| Compound | Functional | Remark | Schottky barrier to the conduction band [eV] |
|---|---|---|---|
| P4/nmm HfSiS(001) on I4/mmm Sr3Ti2O7(001) | ML-r2SCAN+rVV10 with HSE06 band edges | this method failed a lab check | 2.64 |
| P4̄2₁c Pd₄Se(001) deposited on I4̄2m Zr₃GeO₈(101) | ML-r2SCAN+rVV10 with HSE06 band edges | this method failed a lab check | 2.61 |
| Fd-3m YPt2(110) on P-3c1 Mg4Nb2O9(0001) | ML-r2SCAN+rVV10 with HSE06 band edges | this method failed a lab check | 0.70 |
| Fm-3m AcH2(111) on R-3m Bi2GeTe4(0001) | ML-r2SCAN+rVV10 with HSE06 band edges | this method failed a lab check | -0.54 |
| Pm3̄m TiIr₃(100) deposited on Pmn2₁ Cu₂MgSiSe₄(110) | ML-r2SCAN+rVV10 with HSE06 band edges | this method failed a lab check | 1.16 |
| Cmcm TiSi₂(001) deposited on Pmn2₁ Te₂SO₇(010) | ML-r2SCAN+rVV10 with HSE06 band edges | this method failed a lab check | 1.08 |
| Fm3̄m Al(100) deposited on Pnma Mg₂SiO₄(100) | ML-r2SCAN+rVV10 with HSE06 band edges | this method failed a lab check | 2.75 |
| Cmcm CaTi₂O₄(001) deposited on R3̄m Bi₂Se₃(0001) | ML-r2SCAN+rVV10 with HSE06 band edges | this method failed a lab check | -0.92 |
| I4/mmm Pt₂Si(112) deposited on P4/nmm PbClF(001) | ML-r2SCAN+rVV10 with HSE06 band edges | this method failed a lab check | 1.31 |
| Ccce AuSn₄(010) deposited on R3̄c InF₃(011̄2) | ML-r2SCAN+rVV10 with HSE06 band edges | this method failed a lab check | 0.75 |
| Pnnm Zr₂Se(100) deposited on P6₃mc InN(101̄0) | ML-r2SCAN+rVV10 with HSE06 band edges | this method failed a lab check | -0.81 |
| Fm3̄m Pt(111) deposited on R3̄m BaTiF₆(101̄0) | ML-r2SCAN+rVV10 with HSE06 band edges | this method failed a lab check | 1.40 |
| Pm3̄m RuAl(110) deposited on Fm3̄m CaTe(100) | ML-r2SCAN+rVV10 with HSE06 band edges | this method failed a lab check | 0.61 |
| P6₃/mmc Cr₂AlC(0001) deposited on Pm3̄m BaZrO₃(100) | ML-r2SCAN+rVV10 with HSE06 band edges | this method failed a lab check | 1.03 |
| P6̄2m Pd₂Si(101̄0) deposited on P6₃mc BeO(101̄0) | ML-r2SCAN+rVV10 with HSE06 band edges | this method failed a lab check | 5.21 |
| I4/mcm Mo₅Si₃(100) deposited on P3̄m1 MgAl₂C₂(101̄1), lattice match 2 | ML-r2SCAN+rVV10 with HSE06 band edges | this method failed a lab check | 1.45 |